Estimated by a model fitted to DFT

Calculations on YbIn (100) [Pm3̄m] deposited on IrGe (011) [Pnma] with ML-predicted r2SCAN+rVV10 yield an interface separation energy of 2.8 J/m2.

Calculations on Pd₇Se₄ (010) [P2₁2₁2] deposited on ZrNi₃ (101̄0) [P6₃/mmc] with ML-predicted r2SCAN+rVV10 yield an interface separation energy of 3.12 J/m2.